Output of a DFT surrogate (not simulated directly):

## rhombohedral Al2O3(0001)/Cs2O(0001)
ML-r²SCAN+rVV10 with HSE06 band edges results
band offset VBM(Al2O3) − VBM(Cs2O): -3.78 eV

## Pm-3m RbMnF3(110) on F-43m AlSb(110), fit 2
ML-r²SCAN+rVV10 with HSE06 band edges results
band offset VBM(RbMnF3) − VBM(AlSb): -3.18 eV

## NaYS2(10-14)/PbTi3O7(001)
ML-r²SCAN+rVV10 with HSE06 band edges results
band offset VBM(NaYS2) − VBM(PbTi3O7): 0.73 eV

## Se(10-10)/CdTe(111)B
ML-r²SCAN+rVV10 with HSE06 band edges results
band offset VBM(Se) − VBM(CdTe): -0.41 eV

## YScO3(001)/InAs(110)
ML-r²SCAN+rVV10 with HSE06 band edges results
band offset VBM(YScO3) − VBM(InAs): -2.40 eV

## P3121 AlPO4(10-10) on F-43m AgI(100)
ML-r²SCAN+rVV10 with HSE06 band edges results
band offset VBM(AlPO4) − VBM(AgI): -4.81 eV

## MnF2(110)/LaOF(100), fit 3
ML-r²SCAN+rVV10 with HSE06 band edges results
band offset VBM(MnF2) − VBM(LaOF): 0.70 eV

## Al4CO4(110)/SrF2(111), fit 3
ML-r²SCAN+rVV10 with HSE06 band edges results
band offset VBM(Al4CO4) − VBM(SrF2): 3.54 eV